{"compound": "Tl2Si2Ag2Ge2S2O15", "space_group": "P-1", "method": "ML-r2SCAN shifted to the HSE06 gap", "onset of direct absorption at 1 per μm [eV]": 4.9}
{"compound": "monoclinic Cs2SrP2O7", "space_group": "C2/c, monoclinic", "method": "ML-hybrid DFT (HSE06)", "predicted least direct gap [eV]": 6.6}
{"compound": "tetragonal CaCo2O4", "space_group": "P4_122, tetragonal", "method": "ML-DFT (r2SCAN)", "hole mass (in the ab plane) [m_e]": 7}
{"compound": "cubic SrTe (210) surface", "space_group": "Fm-3m, cubic", "method": "ML-r2SCAN+rVV10", "filled surface states above valence top [eV]": 0.18}